Surrogate-model predictions

At the estimated r2SCAN+rVV10 level, NdSb(100)/TaB(010) shows an ideal work of separation (W_sep) of 2.9 J/m^2.
At the estimated r2SCAN+rVV10 level, RuO2(101)/Mg2PN3(100) (remark: this method failed a lab check: work of separation) shows an ideal work of separation (W_sep) of 2.47 J/m^2.
At the estimated r2SCAN+rVV10 level, Pb-ended tetragonal perovskite-structured PbTiO3(100) with a CuPd(110) overlayer (remark: this method failed a lab check: a work of adhesion's change between two substrates) shows a separation work of 1.15 J/m^2.
At the estimated r2SCAN+rVV10 level, ZrCoBi(100)/LaYO3(001) shows an ideal work of separation (W_sep) of 1.59 J/m^2.
At the estimated r2SCAN+rVV10 level, Sr2Ge(100)/GaF3(01-12) shows an ideal work of separation (W_sep) of 1.12 J/m^2.
At the estimated r2SCAN+rVV10 level, Ru(10-10)/Sr3SnO(100) shows an ideal work of separation (W_sep) of 2.44 J/m^2.
At the estimated r2SCAN+rVV10 level, ZrW2(110)/orthorhombic BiVO4(010) (remark: this method failed a lab check: work of separation) shows an ideal work of separation (W_sep) of 2.58 J/m^2.
According to estimated r2SCAN+rVV10, Ir2Si(010)/K(110) has an ideal work of separation (W_sep) of 1.4 J/m^2.
According to estimated r2SCAN+rVV10, Fm-3m Ir(100) on P42/nmc ZrO2(100) (remark: this method failed a lab check: work of separation) has an ideal work of separation (W_sep) of 1.84 J/m^2.
According to estimated r2SCAN+rVV10, AlB2(0001)/Hf(0001) has an ideal work of separation (W_sep) of 5.83 J/m^2.
At the estimated r2SCAN+rVV10 level, FeB-structured TiSi(110) with an In(101) overlayer (remark: this method has passed no lab check, and failed one on pairs that react) shows a separation work of 1.5 J/m^2.
At the estimated r2SCAN+rVV10 level, Ti(0001)/NdMg2(111) shows an ideal work of separation (W_sep) of 2.67 J/m^2.
According to estimated r2SCAN+rVV10, ThIr5(10-10)/CuAu3(110) has an ideal work of separation (W_sep) of 3.36 J/m^2.
According to estimated r2SCAN+rVV10, Hf5Ge3(0001)/LaMg(100) has an ideal work of separation (W_sep) of 2.38 J/m^2.
According to estimated r2SCAN+rVV10, ZnGeN2(010)/CaGeN2(110) has an ideal work of separation (W_sep) of 1.13 J/m^2.
According to estimated r2SCAN+rVV10, Pt(111)/RuSi(100) (remark: this method failed a lab check: work of separation) has an ideal work of separation (W_sep) of 4.13 J/m^2.
According to estimated r2SCAN+rVV10, Tc(10-10)/Th2N2Te(101) (remark: this method failed a lab check: work of separation) has an ideal work of separation (W_sep) of 1.66 J/m^2.
At the estimated r2SCAN+rVV10 level, TaO2(100)/NbO(100) shows an ideal work of separation (W_sep) of 2.22 J/m^2.
At the estimated r2SCAN+rVV10 level, Pm-3m LuMg(100) on I4/m Ti4O5(101) shows an ideal work of separation (W_sep) of 2.94 J/m^2.
At the estimated r2SCAN+rVV10 level, Pt2Si(100)/YB2(11-20) shows an ideal work of separation (W_sep) of 3.87 J/m^2.
At the estimated r2SCAN+rVV10 level, CoAl(110)/CrB4(100) shows an ideal work of separation (W_sep) of 4.45 J/m^2.
According to estimated r2SCAN+rVV10, Pm-3m CoGa(110) on Pm-3m KTaO3(110) (remark: this method failed a lab check: work of separation) has an ideal work of separation (W_sep) of 1.03 J/m^2.
At the estimated r2SCAN+rVV10 level, CoSn2(110)/Ta2N(0001) shows an ideal work of separation (W_sep) of 3.91 J/m^2.
According to estimated r2SCAN+rVV10, Pm-3m Ni3Si(100) on R-3m RbHoO2(0001) (remark: this method failed a lab check: work of separation) has an ideal work of separation (W_sep) of 0.48 J/m^2.